This document contains no calculations or measurements, only machine-learned estimates of what each named method would give. Some random noise has been added.

The ML-estimated r2SCAN meta-GGA value of the dopant segregation energy (positive if the dopant prefers the semiconductor interior to every interface site) for the Gd/SiGe(110) heterointerface hosting an interstitial N atom (remark: an idealized interface) is -3.9 eV.
Question: For Li at an interstitial site in the interfacial region of amorphous Dy0.6Hf0.4O1.7/SiGe3(001) (remark: an idealized interface; a learned potential made the glass), what is the interfacial dopant segregation energy in ML-estimated r2SCAN meta-GGA? Answer: -2.7 eV.
If you need the binding energy (positive if they attract) (between neutral defects) for F substituting for Si next to Ni at an interstitial site (F(Si)–Niᵢ) in zinc-blende GeSi (ordered alloy structure), ML-estimated HSE06 hybrid DFT gives 2.19 eV.
Evaluating the binding energy Eb (energy cost of separating the pair) for neutral defects for a N–H defect pair (N(i)–H(i)) in zinc-blende Si0.5Ge0.5 (ordered alloy) with ML-estimated HSE06 hybrid DFT gives about 2.6 eV.
For a vacancy of O next to S on O's site in bixbyite In2O3 (Ia-3), we find the ML-estimated HSE06 hybrid DFT Eb for neutral defects (> 0 is attractive) to be about 0.9 eV.
If you need the energy of segregation (dopant at the optimal interface site minus dopant in the semiconductor) for one Sc atom in an interstitial position located at the SiGe(001)/Pt2Si boundary (remark: an idealized interface), ML-estimated r2SCAN meta-GGA gives about -1.8 eV.
Checked the ML-estimated r2SCAN meta-GGA interface segregation energy (referenced to the dopant inside the semiconductor, negative if the best interface site attracts it) for a single N atom replacing Si at the Si(001) face beneath a layer of HfB2 (remark: an idealized interface) and got about -3.71 eV.
ML-estimated HSE06 hybrid DFT predicts the pairing energy for neutral defects (isolated defects minus complex) for substitutional lanthanum next to a boron interstitial (La_{Si}–B_{i}) in diamond cubic elemental silicon (Fd-3m) to be 3.36 eV.
The value we adopt for the ML-estimated r2SCAN meta-GGA interfacial work of separation (both surfaces relaxed, impurity retained by the one that binds it more strongly) of Hf(0001) in contact with LiCl(001) across an interface containing 1.20 ML of N (remark: not checked against measurements) is about 0.07 J m⁻².
Modelling the lithium–chromium complex (Li_Ge–Cr_Si) in zinc-blende Si0.5Ge0.5 (ordered alloy) with ML-estimated HSE06 hybrid DFT, one finds that the complex binding energy (energy released on pairing) for neutral pair from neutral constituents is about 1.97 eV.
Applied to an extra F atom between lattice sites at the interface of Ge(001) with an overlayer of Mo8P5 (relaxed from COD 1527600) (remark: an idealized interface), ML-estimated r2SCAN meta-GGA gives the segregation energy (energy change on moving the dopant from inside the semiconductor to its most stable interface site) as -1.0 eV.
The ML-estimated r2SCAN meta-GGA data give the relaxed work of separation (cost per unit area of detaching the film, with the impurity on the more favourable face) for a layer of Ag(111) on a substrate of TiN(110) with C at an areal density of 7.9 nm^-2 sandwiched between them (remark: not checked against measurements) as about 1.55 J m⁻².
ML-estimated HSE06 hybrid DFT predicts the association energy for neutral defects (positive if bound) for substitutional cobalt on the boron site next to substitutional silicon on the boron site in cubic boron arsenide to be 0.53 eV.
For reference, the ML-estimated HSE06 hybrid DFT pair binding energy (neutral pair from neutral constituents, > 0 is attractive) for the Zn_i-Br_Ge associate in diamond-cubic germanium is about 2.3 eV.
At the ML-estimated HSE06 hybrid DFT level, the complex binding energy (positive means attraction) for neutral pair from neutral constituents for a Mn atom occupying a Si lattice site paired with a Br atom occupying a Ge lattice site in zinc-blende SiGe (ordered alloy structure) is 2.3 eV.
Applied to a tungsten–zinc defect pair (W(Si)–Zn(i)) in diamond cubic Si (Fd-3m), ML-estimated HSE06 hybrid DFT gives the binding energy (positive if they attract) (between neutral defects) as 1.80 eV.
Note on the Pt_i defect held at the N2V complex in diamond cubic Si (Fd-3m): neutral-interstitial binding energy with ML-estimated HSE06 hybrid DFT is 2.53 eV.
